Properties predicted by machine learning for possibly hypothetical materials

When HgLiRbSe₂ (I-4m2) is calculated with ML-r²SCAN, the effective LO phonon energy ħω_LO is 15.6 meV.
When Hg2AsPS6 (P-1) is calculated with ML-r2SCAN+rVV10 and r2SCAN, the effective LO phonon energy ħω_LO is 18.9 meV.
When CaSr₃Cl₄F₄ (P1) is calculated with ML-r²SCAN, the effective LO phonon energy ħω_LO is 35.4 meV.
We ran ML-r2SCAN+rVV10 and r2SCAN on HgNaCsSe₂ (Cmme) and found that its effective LO phonon energy ħω_LO is 14.2 meV.
When Ag₃SrSb₃S₈ (P2₁/m) is calculated with ML-r²SCAN, the effective LO phonon energy ħω_LO is 22.7 meV.
When Cu₃SiO₅ (P-42₁c) is calculated with ML-r²SCAN, the effective LO phonon energy ħω_LO is 58.8 meV.
We ran ML-r²SCAN on MgGe₂Se₃ (Immm) and found that its effective LO phonon energy ħω_LO is 23.3 meV.
We ran ML-r²SCAN on BiScY₂O₆ (Cmc2₁) and found that its effective LO phonon energy ħω_LO is 58.9 meV.